A fitted model's guesses (not first-principles results).

When monoclinic ordered Cs0.125Rb0.875Te (C2/c) is calculated with ML-r2SCAN and r2SCAN+rVV10, the static dielectric constant is 8.0.
We ran ML-r2SCAN and r2SCAN+rVV10 on tetragonal RbUTe4 (P4/nbm) and found that its static dielectric constant is 13.4.
When triclinic C27H41NO8S (P1) is calculated with ML-r2SCAN meta-GGA, the static dielectric constant is 3.68.
When TbRbS2 (Cmcm) is calculated with ML-r2SCAN and r2SCAN+rVV10, the static dielectric constant is 11.3.
We ran ML-r2SCAN+U, with HSE06's ε∞ on triclinic NiFe2V3(PO4)6 (P1) and found that its static dielectric constant is 10.5.
When Ba5B4SO14 (P4/mnc) is calculated with ML-r2SCAN meta-GGA, the static dielectric constant is 12.3.
When orthorhombic TlAgMgCdSe4 (P222_1) is calculated with ML-r2SCAN and r2SCAN+rVV10, the static dielectric constant is 11.7.
When orthorhombic Cr3BO6 (Pnma) is calculated with ML-r2SCAN+U and HSE06, the static dielectric constant is 8.9.
When monoclinic LiCuBeAl2S5 (P2_1) is calculated with ML-r2SCAN and HSE06, the static dielectric constant is 7.1.
When monoclinic Sr(SH)2·2H2O (C2/m) is calculated with ML-HSE06 hybrid DFT, the static dielectric constant is 6.7.
When monoclinic Mg3ZrTi2Si3O15 (C2/c) is calculated with ML-PBE0, the static dielectric constant is 23.7.
When HgZnNi2F8 (Cmmm) is calculated with ML-r2SCAN+U and HSE06, the static dielectric constant is 7.1.
We ran ML-r2SCAN meta-GGA on monoclinic ordered Ba0.5Sr0.5Hf0.5Zr0.5O3 (P2_1) and found that its static dielectric constant is 40.7.
When SrAgTeF (P4/nmm) is calculated with ML-r2SCAN meta-GGA, the static dielectric constant is 13.8.
We ran ML-r2SCAN meta-GGA on monoclinic Al2GeSe6S (C2/m) and found that its static dielectric constant is 11.3.
When orthorhombic Na2Si2S5 (Pba2) is calculated with ML-r2SCAN meta-GGA, the static dielectric constant is 7.1.